compound & symmetry & case & method & result \\
\hline
I-42d CuInS2 (101) covered by F-43m ZnSe (110) & - & - & ML-r2SCAN+rVV10 & interfacial dipole -0.24 eV \\
Sr2LaGaSb2P & C2/m & - & ML-r2SCAN+rVV10 & λ × ρ0 41.7 ×10⁻¹⁶ Ω m² \\
C8H9N3O3 & P21 & - & ML-r2SCAN + spin-orbit coupling & valence-band spin-splitting coefficient α 0.0007 eV Å \\
intermetallic CaLi2Sn2 & I4/mmm & - & ML-r²SCAN & interband part of Im ε(ω) at a photon energy of 1.5 eV 11.9 \\
GaCu2O2(AsO4) & Pnma & at 300 K & ML-r²SCAN & frequency at which the normalised accumulated lattice thermal conductivity reaches 50% 58.7 cm^-1 \\
BaTeSe2 & C222 & - & ML-r2SCAN+rVV10 & λ × ρ0 47.0 ×10⁻¹⁶ Ω m² \\
AlIn7Sb6As2 & P-43m & - & ML-r2SCAN+rVV10 & specific heat cv at 298 K 0.222 kJ/(kg K) \\
Ti3Ir2In3 & P-62m & - & ML-r²SCAN & interband part of Im ε(ω) at a photon energy of 0.5 eV 47 \\